Neural-network predictions for known or invented materials

With ML-HSE06 with spin–orbit coupling, we obtain for CdS0.5Se0.5/MgSe on InP0.9375Sb0.0625(001) (remark: this method failed a lab check) a CBM of MgSe relative to CdS₀.₅Se₀.₅ of 1.27 eV.

Calculations on the AlP₀.₉₃₇₅As₀.₀₆₂₅/ZnTe₀.₂₅Se₀.₇₅ heterojunction (substrate: Al₀.₅₆₂₅Ga₀.₄₃₇₅As(001)) with ML-HSE06 with spin–orbit coupling (remark: this method failed a lab check) yield a CBM of ZnSe₀.₇₅Te₀.₂₅ relative to AlAs₀.₀₆₂₅P₀.₉₃₇₅ of 0.38 eV.

Calculations on the Al₀.₇₅In₀.₂₅P/AlAs₀.₃₁₂₅P₀.₅Sb₀.₁₈₇₅ heterojunction (substrate: InP(001)) with ML-HSE06 with spin–orbit coupling (remark: this method failed a lab check) yield a CBM of AlAs₀.₃₁₂₅P₀.₅Sb₀.₁₈₇₅ relative to In₀.₂₅Al₀.₇₅P of 0.01 eV.

With ML-HSE06 with spin–orbit coupling, we obtain for the InAs/In₀.₈₁₂₅Al₀.₁₈₇₅As₀.₇₅Sb₀.₂₅ heterojunction (substrate: InP(001)) (remark: this method failed a lab check) a CBM of In₀.₈₁₂₅Al₀.₁₈₇₅As₀.₇₅Sb₀.₂₅ relative to InAs of 0.34 eV.

With ML-HSE06 with spin–orbit coupling, we obtain for the Cd₀.₈₁₂₅Hg₀.₁₈₇₅S/AlAs heterojunction (substrate: InP(001)) (remark: this method failed a lab check) a CBM of AlAs relative to Hg₀.₁₈₇₅Cd₀.₈₁₂₅S of 0.91 eV.

Calculations on Ge0.96875Sn0.03125/Ge0.9375Sn0.0625 on Si0.75Ge0.25(001) with ML-HSE06 with spin–orbit coupling (remark: this method failed a lab check) yield a CBM of Ge₀.₉₃₇₅Sn₀.₀₆₂₅ relative to Ge₀.₉₆₈₇₅Sn₀.₀₃₁₂₅ of -0.04 eV.

Calculations on the CdTe₀.₆₂₅S₀.₃₇₅/Mg₀.₆₂₅Zn₀.₃₇₅Te heterojunction (substrate: CdTe(001)) with ML-HSE06 with spin–orbit coupling (remark: this method failed a lab check) yield a CBM of Zn₀.₃₇₅Mg₀.₆₂₅Te relative to CdS₀.₃₇₅Te₀.₆₂₅ of 1.07 eV.

Calculations on the Ga₀.₃₇₅Al₀.₆₂₅As/Ge heterojunction (substrate: Ge(001)) with ML-HSE06 with spin–orbit coupling (remark: this method failed a lab check) yield a CBM of Ge relative to Al₀.₆₂₅Ga₀.₃₇₅As of -0.20 eV.

Calculations on the CdSe/GaSb₀.₇₅As₀.₂₅ heterojunction (substrate: Al₀.₀₆₂₅Ga₀.₉₃₇₅Sb(001)) with ML-HSE06 with spin–orbit coupling (remark: this method failed a lab check) yield a CBM of GaAs₀.₂₅Sb₀.₇₅ relative to CdSe of 0.34 eV.

Calculations on the Ge/Ge₀.₆₂₅Si₀.₃₇₅ heterojunction (substrate: GaAs(001)) with ML-HSE06 with spin–orbit coupling (remark: this method failed a lab check) yield a CBM of Si₀.₃₇₅Ge₀.₆₂₅ relative to Ge of -0.14 eV.

Calculations on In0.125Al0.25Ga0.625Sb/GaSb on InAs0.8125Sb0.1875(110) with ML-HSE06 with spin–orbit coupling (remark: this method failed a lab check) yield a CBM of GaSb relative to In₀.₁₂₅Al₀.₂₅Ga₀.₆₂₅Sb of -0.22 eV.

Calculations on the AlP/In₀.₁₈₇₅Al₀.₀₆₂₅Ga₀.₇₅As heterojunction (substrate: Al₀.₁₈₇₅Ga₀.₈₁₂₅P(001)) with ML-HSE06 with spin–orbit coupling (remark: this method failed a lab check) yield a CBM of In₀.₁₈₇₅Al₀.₀₆₂₅Ga₀.₇₅As relative to AlP of 0.34 eV.

With ML-HSE06 with spin–orbit coupling, we obtain for In0.3125Ga0.6875P/MgS on Ge(110) (remark: this method failed a lab check) a CBM of MgS relative to In₀.₃₁₂₅Ga₀.₆₈₇₅P of 0.40 eV.

With ML-HSE06 with spin–orbit coupling, we obtain for the ZnTe/In₀.₄₃₇₅Al₀.₅₆₂₅As₀.₆₈₇₅Sb₀.₃₁₂₅ heterojunction (substrate: InAs(001)) (remark: this method failed a lab check) a CBM of In₀.₄₃₇₅Al₀.₅₆₂₅As₀.₆₈₇₅Sb₀.₃₁₂₅ relative to ZnTe of -0.75 eV.

With ML-HSE06 with spin–orbit coupling, we obtain for the Ga₀.₆₂₅Al₀.₃₇₅As/Ga₀.₃₇₅In₀.₆₂₅As heterojunction (substrate: In₀.₈₁₂₅Ga₀.₁₈₇₅P(001)) (remark: this method failed a lab check) a CBM of In₀.₆₂₅Ga₀.₃₇₅As relative to Al₀.₃₇₅Ga₀.₆₂₅As of -0.70 eV.

Calculations on the Ga₀.₈₇₅Al₀.₁₂₅As/Al₀.₀₆₂₅Ga₀.₉₃₇₅As₀.₆₂₅Sb₀.₃₇₅ heterojunction (substrate: GaAs(001)) with ML-HSE06 with spin–orbit coupling (remark: this method failed a lab check) yield a CBM of Al₀.₀₆₂₅Ga₀.₉₃₇₅As₀.₆₂₅Sb₀.₃₇₅ relative to Al₀.₁₂₅Ga₀.₈₇₅As of 0.09 eV.

With ML-HSE06 with spin–orbit coupling, we obtain for the In₀.₁₈₇₅Al₀.₈₁₂₅As₀.₆₂₅Sb₀.₃₇₅/Al₀.₇₅In₀.₂₅As heterojunction (substrate: GaAs(001)) (remark: this method failed a lab check) a CBM of In₀.₂₅Al₀.₇₅As relative to In₀.₁₈₇₅Al₀.₈₁₂₅As₀.₆₂₅Sb₀.₃₇₅ of 0.07 eV.

Calculations on the Zn₀.₃₁₂₅Cd₀.₆₈₇₅Se₀.₈₇₅Te₀.₁₂₅/Ga₀.₀₆₂₅In₀.₉₃₇₅P heterojunction (substrate: InP(001)) with ML-HSE06 with spin–orbit coupling (remark: this method failed a lab check) yield a CBM of In₀.₉₃₇₅Ga₀.₀₆₂₅P relative to Zn₀.₃₁₂₅Cd₀.₆₈₇₅Se₀.₈₇₅Te₀.₁₂₅ of 0.12 eV.

Calculations on the In₀.₆₈₇₅Ga₀.₃₁₂₅P₀.₉₃₇₅Sb₀.₀₆₂₅/MgSe heterojunction (substrate: AlP(001)) with ML-HSE06 with spin–orbit coupling (remark: this method failed a lab check) yield a CBM of MgSe relative to In₀.₆₈₇₅Ga₀.₃₁₂₅P₀.₉₃₇₅Sb₀.₀₆₂₅ of 0.22 eV.

With ML-HSE06 with spin–orbit coupling, we obtain for the Al₀.₅In₀.₅As/In₀.₆₈₇₅Ga₀.₃₁₂₅As₀.₅P₀.₅ heterojunction (substrate: InP(001)) (remark: this method failed a lab check) a CBM of In₀.₆₈₇₅Ga₀.₃₁₂₅As₀.₅P₀.₅ relative to In₀.₅Al₀.₅As of -0.38 eV.

With ML-HSE06 with spin–orbit coupling, we obtain for the Ge₀.₂₅Si₀.₇₅/Ge₀.₁₂₅Si₀.₈₇₅ heterojunction (substrate: Ge(110)) (remark: this method failed a lab check) a CBM of Si₀.₈₇₅Ge₀.₁₂₅ relative to Si₀.₇₅Ge₀.₂₅ of -0.08 eV.

With ML-HSE06 with spin–orbit coupling, we obtain for the GaAs₀.₆₈₇₅P₀.₁₈₇₅Sb₀.₁₂₅/Al₀.₇₅In₀.₂₅P heterojunction (substrate: GaAs(001)) (remark: this method failed a lab check) a CBM of In₀.₂₅Al₀.₇₅P relative to GaAs₀.₆₈₇₅P₀.₁₈₇₅Sb₀.₁₂₅ of -0.16 eV.

Calculations on the In₀.₇₅Al₀.₂₅P₀.₅Sb₀.₅/In₀.₃₇₅Al₀.₆₂₅As₀.₈₁₂₅Sb₀.₁₈₇₅ heterojunction (substrate: GaSb(001)) with ML-HSE06 with spin–orbit coupling (remark: this method failed a lab check) yield a CBM of In₀.₃₇₅Al₀.₆₂₅As₀.₈₁₂₅Sb₀.₁₈₇₅ relative to In₀.₇₅Al₀.₂₅P₀.₅Sb₀.₅ of -0.03 eV.

With ML-HSE06 with spin–orbit coupling, we obtain for the Ga₀.₇₅In₀.₂₅P/Ga₀.₈₁₂₅Al₀.₁₈₇₅As heterojunction (substrate: GaAs(001)) (remark: this method failed a lab check) a CBM of Al₀.₁₈₇₅Ga₀.₈₁₂₅As relative to In₀.₂₅Ga₀.₇₅P of -0.12 eV.

With ML-HSE06 with spin–orbit coupling, we obtain for the In₀.₃₁₂₅Al₀.₆₈₇₅As₀.₆₈₇₅Sb₀.₃₁₂₅/GaSb₀.₂₅As₀.₇₅ heterojunction (substrate: Ge(110)) (remark: this method failed a lab check) a CBM of GaAs₀.₇₅Sb₀.₂₅ relative to In₀.₃₁₂₅Al₀.₆₈₇₅As₀.₆₈₇₅Sb₀.₃₁₂₅ of 0.08 eV.

With ML-HSE06 with spin–orbit coupling, we obtain for the Ga₀.₃₁₂₅Al₀.₆₈₇₅As/InP₀.₅₆₂₅As₀.₄₃₇₅ heterojunction (substrate: ZnTe(001)) (remark: this method failed a lab check) a CBM of InAs₀.₄₃₇₅P₀.₅₆₂₅ relative to Al₀.₆₈₇₅Ga₀.₃₁₂₅As of -0.59 eV.

With ML-HSE06 with spin–orbit coupling, we obtain for the Ga₀.₃₇₅Al₀.₆₂₅Sb/In₀.₅Al₀.₀₆₂₅Ga₀.₄₃₇₅Sb heterojunction (substrate: AlSb(110)) (remark: this method failed a lab check) a CBM of In₀.₅Al₀.₀₆₂₅Ga₀.₄₃₇₅Sb relative to Al₀.₆₂₅Ga₀.₃₇₅Sb of -0.49 eV.

With ML-HSE06 with spin–orbit coupling, we obtain for the Ge₀.₂₈₁₂₅Si₀.₇₁₈₇₅/Ge₀.₃₇₅Si₀.₆₂₅ heterojunction (substrate: Si₀.₂₅Ge₀.₇₅(001)) (remark: this method failed a lab check) a CBM of Si₀.₆₂₅Ge₀.₃₇₅ relative to Si₀.₇₁₈₇₅Ge₀.₂₈₁₂₅ of 0.09 eV.

With ML-HSE06 with spin–orbit coupling, we obtain for the Ga₀.₄₃₇₅In₀.₅₆₂₅As/Sn₀.₀₉₃₇₅Ge₀.₉₀₆₂₅ heterojunction (substrate: Ge(110)) (remark: this method failed a lab check) a CBM of Ge₀.₉₀₆₂₅Sn₀.₀₉₃₇₅ relative to In₀.₅₆₂₅Ga₀.₄₃₇₅As of 0.15 eV.

With ML-HSE06 with spin–orbit coupling, we obtain for the In₀.₁₂₅Ga₀.₈₇₅As₀.₁₂₅Sb₀.₈₇₅/In₀.₉₃₇₅Al₀.₀₆₂₅As₀.₂₅P₀.₇₅ heterojunction (substrate: InAs(001)) (remark: this method failed a lab check) a CBM of In₀.₉₃₇₅Al₀.₀₆₂₅As₀.₂₅P₀.₇₅ relative to In₀.₁₂₅Ga₀.₈₇₅As₀.₁₂₅Sb₀.₈₇₅ of -0.27 eV.

Calculations on the Zn₀.₀₆₂₅Mg₀.₉₃₇₅S₀.₄₃₇₅Se₀.₅₆₂₅/In₀.₄₃₇₅Ga₀.₅₆₂₅As₀.₃₇₅Sb₀.₆₂₅ heterojunction (substrate: GaSb(001)) with ML-HSE06 with spin–orbit coupling (remark: this method failed a lab check) yield a CBM of In₀.₄₃₇₅Ga₀.₅₆₂₅As₀.₃₇₅Sb₀.₆₂₅ relative to Zn₀.₀₆₂₅Mg₀.₉₃₇₅S₀.₄₃₇₅Se₀.₅₆₂₅ of -0.75 eV.

With ML-HSE06 with spin–orbit coupling, we obtain for the GaSb₀.₈₁₂₅P₀.₁₈₇₅/GaSb heterojunction (substrate: GaSb(001)) (remark: this method failed a lab check) a CBM of GaSb relative to GaP₀.₁₈₇₅Sb₀.₈₁₂₅ of 0.16 eV.